# Approximate values from a learned model for possibly hypothetical materials

SrSe (100) [Fm-3m] grown on Fe (111) [Im-3m] was studied in ML-r²SCAN+rVV10 (remark: this method failed a lab check), where its work of separation equals 1.3 J/m². Within ML-r²SCAN+rVV10, Zr9S2 (001) [I4_1/amd] grown on CuGaS2 (101) [I-42d] (remark: this method failed a lab check) is found to have a work of separation of 3.0 J/m². Within ML-r²SCAN+rVV10, MoB2 (10-14) [R-3m] grown on Si3Ge (110) [P-4m2] [diamond structure (100)] (remark: this method failed a lab check) is found to have a work of separation of 2.6 J/m². Within ML-r²SCAN+rVV10, Gd3GaO6 (110) [Cmc2_1] grown on Bi2TeO6 (110) [Cmce] (remark: this method failed a lab check) is found to have a work of separation of 1.7 J/m².